# Surrogate-model predictions for materials that may not exist

[ML-r²SCAN] Au5PdRh [No. 6]: solar energy absorption of an opaque layer = 33.8 %
[ML-r²SCAN] Ti2NAs [P63/mmc]: solar energy absorption of an opaque layer = 43.2 %